Estimates, from a fitted model

For each compound: ML-estimated thermal conductivity [W/(m K)]; ML-estimated formation enthalpy [eV/atom]; ML-estimated melting point [K]
Ag3AsCe6S13 | 1.06 -1.73 1625
Ti3N4 | 7.1 -1.55 2238
Pr2Rb2Sb2Te9 | 0.60 -0.88 1021
Pd2Se13Si3Tl6 | 0.480 -0.45 854
NdNi0.765Pb0.135Si | 8.4 -0.80 1630
orthorhombic MnSSb (Pbca) | 2.80 -0.56 1132
Cs3F20Na3Nb2Sr2 | 0.94 -3.43 884
AuO4Sr2Y | 2.29 -2.80 1979
La0.76Gd0.24As | 2.01 -1.65 2148
cubic Al5In3O12 (Ia-3d) | 8.1 -2.85 2137
CuCr1.64Sn0.36S4 | 1.76 -0.76 1388
PbZr | 12.7 -0.45 1661
HSe2Y | 2.85 -1.34 1027
AgGa2LiS4 | 1.86 -0.94 1219
GeMn2 | 7.0 -0.18 1212
Bi5O12Tm3 | 1.49 -2.28 1518